Estimates for ideal, clean interfaces

{"compound": "RbAlF4(100)/hexagonal GaN(10-10) junction", "method": "estimated r²SCAN+rVV10", "work of separation [J/m²]": 0.9}
{"compound": "hexagonal C(0001)/WSi2(001) junction", "method": "estimated r²SCAN+rVV10", "work of separation [J/m²]": 0.47}
{"compound": "FeAl6(001)/Ti3Al(10-10) junction", "method": "estimated r²SCAN+rVV10", "work of separation [J/m²]": 3.83}
{"compound": "CoPt(001)/Pr(0001) junction", "method": "estimated r²SCAN+rVV10", "work of separation [J/m²]": 4.07}
{"compound": "P21/m TaS3(10-1) on Pnma SrY2O4(101)", "method": "estimated r²SCAN+rVV10", "remark": "this method failed a lab check: work of separation", "work of separation [J/m²]": 0.62}
{"compound": "CoAl(100)/LaSeF(10-12) junction", "method": "estimated r²SCAN+rVV10", "remark": "this method failed a lab check: work of separation", "work of separation [J/m²]": 2.36}
{"compound": "CaAgAs(10-10)/KLaS2(10-11) junction", "method": "estimated r²SCAN+rVV10", "work of separation [J/m²]": 0.98}
{"compound": "SrHg(100)/BaSrTi2O6(110) [perovskite (100)] junction", "method": "estimated r²SCAN+rVV10", "remark": "this method failed a lab check: work of separation", "work of separation [J/m²]": 2.75}
{"compound": "HoRh(111)/Cs2PtCl6(111) junction", "method": "estimated r²SCAN+rVV10", "remark": "this method failed a lab check: work of separation", "work of separation [J/m²]": 1.44}
{"compound": "NaN3(01-12)/Mg3BN3(10-12) junction", "method": "estimated r²SCAN+rVV10", "work of separation [J/m²]": 0.68}
{"compound": "Fm-3m Pd(100) on Pm-3m SrTl(110)", "method": "estimated r²SCAN+rVV10", "work of separation [J/m²]": 3.14}
{"compound": "Gd2BiO2(001)/Ca4Bi2O(001) junction", "method": "estimated r²SCAN+rVV10", "remark": "this method failed a lab check: work of separation", "work of separation [J/m²]": 0.9}